A fitted model's guesses for real and hypothetical materials (not calculations)

high-temperature Ba$_3$Y(BO$_3$)$_3$
functional: ML-DFT (r2SCAN)
vibrational free energy (200 K): 69.8 meV/atom

CGe (space group Pnma)
functional: ML-DFT (r2SCAN)
elastic constant (C44): 115.9 GPa